Estimated by a model fitted to DFT

GaN, Sn substituting for Ga adjacent to Hf substituting for Ga (SnGa–HfGa) | ML-predicted hybrid DFT (HSE06) | binding energy of the complex (isolated defects minus complex) for Hf_Ga⁺¹ + Sn_Ga⁺¹ + 2 e⁻ → (Hf_Ga-Sn_Ga)⁰: -0.31 eV
O4SiZr (I4_1/amd), Sn substituting for Si adjacent to Mg substituting for Zr (SnSi–MgZr) | ML-predicted hybrid DFT (HSE06) (remark: shallow levels aren't counted) | (+1/0) thermodynamic transition level above the valence band edge: 0.5 eV
MgO (Fm-3m), Sn on Mg's site next to interstitial H | surrogate hybrid DFT (HSE06) (remark: shallow levels aren't counted) | (+3/+1) thermodynamic transition level above the valence band edge: 3.42 eV
N2OSi2 (Cmc2_1), N on the Si site adjacent to Ga substituting for Si (NSi–GaSi) | surrogate hybrid DFT (HSE06) | binding energy of the complex (isolated defects minus complex) for Ga_Si⁻¹ + N_Si⁻¹ → (Ga_Si-N_Si)⁻²: -0.27 eV
BN (F-43m), Ta on B's site next to interstitial Co | surrogate hybrid DFT (HSE06) | binding energy of the complex (isolated defects minus complex) for neutral defects: 1.99 eV
CuAu-I ordered As2GaIn (P-4m2), Ta substituting for In adjacent to Hf substituting for Ga (TaIn–HfGa), ordered alloy | ML-hybrid DFT (HSE06) | binding energy of the complex (isolated defects minus complex) for neutral defects: 0.13 eV
GaInO4Zn (P2/m), Si substituting for Zn adjacent to F substituting for O (SiZn–FO), ordered alloy | surrogate hybrid DFT (HSE06) | binding energy of the complex (isolated defects minus complex) for F_O⁺¹ + Si_Zn⁺² → (F_O-Si_Zn)⁺³: -0.77 eV
O3Sc2 (Ia-3), Ta interstitial migration, bixbyite, q = +1 | surrogate DFT (r2SCAN) | migration barrier: 1.99 eV